Estimates only: a machine-learned model predicted what each named method would give, and no value below is a calculation or measurement. Some random noise has been added.

ML-HSE06 puts the pairwise binding energy for one N atom in an interstitial position immediately neighbouring a single Ag atom replacing Ge in Ge (remark: all defects neutral) at 0.6 eV.
With ML-HSE06, the incremental interstitial binding energy for an interstitial C atom bound to a monovacancy with three Al substituted in its first shell in germanium (remark: all defects neutral) is 5.85 eV.
Applied to a defect pair in SiGe with the Ru_Si substitutional defect next to an extra Mn atom between lattice sites (remark: all defects neutral), ML-HSE06 gives the defect-defect binding energy as 1.3 eV.
The neutral-interstitial binding energy that ML-HSE06 assigns to the vacancy-centred Zn4V cluster in germanium after capturing a single Pd interstitial is 1.7 eV.
